Rough figures, taken from calculations and perturbed at random

[approximate HSE06] diamond cubic Si in Fd-3m, no. 227, B–Mn defect pair (B_Si–Mn_i) (remark: at or just beyond a band edge in HSE06): acceptor ionization energy (0/-) = 1.21 eV